Properties predicted by machine learning for possibly hypothetical materials (not simulated directly).

| Crystal | Symmetry | Theory | Remark | Predicted bandgap energy [eV] |
|---|---|---|---|---|
| Al4SiSb2Te | I-42m | ML-HSE06+D3 | - | 1.5 |
| Li23Nb8O32 (lithium niobium oxide) | No. 8 | ML-HSE | - | 1.5 |
| Sr6O5(O2) | No. 129 | ML-HSE | - | 4.0 |
| Ba4BiSe2 (barium bismuth selenide) | No. 141 | ML-HSE | - | 0.0 |
| PdTi6Ge11O48 | No. 8 | ML-HSE | - | 2.8 |
| BaCaCdP2 (barium calcium cadmium phosphide) | No. 36 | ML-HSE | - | 1.4 |
| PbSeO3 | P21/c | ML-G0W0 with spin-orbit coupling | - | 5.0 |
| AlV2CdAg2Au18 | No. 111 | ML-HSE | - | 0.0 |
| Lu2Sn2S5 (lutetium tin sulfide) | No. 164 | ML-HSE06+D3 | - | 1.3 |
| K3Sc2UTe6 (potassium scandium uranium telluride) | No. 12 | ML-HSE | - | 1.1 |
| Mg2MnRuN4 (magnesium manganese ruthenium nitride) | No. 14 | ML-HSE | - | 0.1 |
| Sr2InTi2O7 (strontium indium titanium oxide) | No. 139 | ML-HSE | - | 0.0 |
| OsSi4P4 | No. 1 | ML-HSE | - | 2.2 |
| CuInMo2O8 (copper indium molybdenum oxide) | No. 1 | ML-HSE | - | 1.6 |
| BaYAgTeSeS | No. 63 | ML-HSE | - | 1.7 |
| Zn7MnHf8Cl48 (zinc manganese hafnium chloride) | No. 148 | ML-PBE0 | - | 4.9 |
| NaCaInC3O9 | P4mm | ML-HSE | - | 5.3 |
| perovskite SrBiO3 | - | ML-GW (G0W0@r2SCAN) | - | 1.3 |
| Gd3Si2O8Br | No. 46 | ML-HSE | - | 5.7 |
| C13H20N2O5 | C2/c | ML-HSE | - | 4.8 |
| Si6H8CoO4 | No. 15 | ML-HSE | - | 2.9 |
| LaAgMgP2 (lanthanum silver magnesium phosphide) | No. 156 | ML-G0W0 with spin-orbit coupling | - | 1.4 |
| KYSn4Se10 (potassium yttrium tin selenide) | No. 12 | ML-HSE | - | 1.4 |
| SnSe3S4 | Pm | ML-GW (G0W0@r2SCAN) | - | 1.6 |
| CeNBr | P4/nmm | ML-HSE | - | 2.5 |
| Na3In(VO4)2 | No. 12 | ML-HSE | - | 4.9 |
| NaVCl6 (sodium vanadium chloride) | No. 15 | ML-HSE | - | 1.7 |
| RbTlCaO3 (rubidium thallium calcium oxide) | No. 15 | ML-DD-r2SCANH with spin-orbit coupling | - | 3.5 |
| ordered Sn0.2Si0.8Cu | No. 1 | ML-HSE | - | 0.0 |
| CsKGeSe3 | No. 12 | ML-HSE | - | 2.5 |
| CaNbO(IO3)5 | No. 9 | ML-HSE | - | 4.2 |
| DyOF | No. 62 | ML-HSE | 4f levels left out | 7.0 |